1. Sc2ZrN3 (#12): ML-r²SCAN+rVV10 states at Fermi level 0.19 per eV per atom
2. VRu2Si3 (#26): ML-r2SCAN sunlight absorbed by an opaque piece 51 %
3. Cs2AgY2Br9 (P321): ML-r²SCAN+rVV10 electron mass (along c) 1.3 m_e
4. TiRu5Si4 (#123): ML-r2SCAN largest spin moment within a sphere 0.5 μB
5. Co2Ni7Pt2 (#12): ML-r2SCAN reflectance (450 nm) 66 %
6. cubic CdS(100) on top of orthorhombic BaSiO3(001): ML-r²SCAN+rVV10 with HSE06 band edges conduction offset (film less substrate) -2.9 eV
7. BaCaTe2Ir2O12 (#149): ML-r2SCAN minimum lattice thermal conductivity 0.9 W/(m K)
8. Fr2RbInCl6 (#225): ML-r²SCAN+rVV10 electron density of states mass 0.5 m_e